Properties predicted by machine learning (not simulated directly).

Within ML-r2SCAN, CoNiPd14 [#38] is found to have a SOC-corrected formation energy of 0.00 eV per atom.